Rough figures, taken from calculations and perturbed at random.

When tetragonal MgF₂ (110) on an orthorhombic Zn₂SnO₄ (001) [spinel (100)] substrate is treated with approximate r2SCAN+rVV10 with HSE06 band edges, the conduction offset (film less substrate) is about 3.3 eV.
For P4/mmm TiAlN2(001) [rock salt (100)] on P-6m2 WC(10-10), we find the approximate r2SCAN+rVV10 work of separation to be 4.7 J/m².
Note on Tl in place of Ge or Si at the interface of Si0.75Ge0.25 on Si(110) (1.19×10¹⁴ per cm²) (remark: the alloy is an ordered stand-in): segregation energy (from the interior of Si) with approximate r2SCAN is -0.07 eV.
Entry for the P–vacancy pair moving on the Si sublattice in C54 TiSi₂: approximate r2SCAN top of the highest hop in which the guest moves = about 0.60 eV.
The predicted segregation energy (from the interior of In0.25Ga0.75As) for F as an interstitial at the interface of In0.25Ga0.75As on GaAs(001) (0.78×10¹⁴ per cm²), using approximate r2SCAN, is 0.01 eV.
We consider the (Lu_Hf + In_Hf) complex in monoclinic HfO₂ (remark: the host may rearrange around In_Hf–Lu_Hf(0)), for which the approximate HSE06 binding energy (positive if they attract) (between neutral defects) is about 1.45 eV.
What does approximate HSE06 + spin-orbit coupling give for the electron barrier from the first layer into the second of the CdS–InP heterointerface on InP(110) (remark: this method failed a lab check: barrier for electrons)? about 0.15 eV.
The entry for the (Oᵢ + As_Si) complex in c-Si records the approximate HSE06 binding energy (positive if they attract) (between neutral defects) as -0.5 eV.
When orthorhombic YScO₃ (110) on a monoclinic ScAl₃N₄ (010) [wurtzite (11-20)] substrate is treated with approximate r2SCAN+rVV10 with HSE06 band edges, the valence offset (film less substrate) is -0.9 eV.
For the aluminum impurity occupying silicon site 3 in plane 5, surrounded by 4 Si, at an amorphous Ti₀.₅₀Si₀.₅₀ contact on silicon (wide sample 3), we find the approximate HSE06 (VASP, unrelaxed) segregation energy from the bulk to be -1.05 eV.
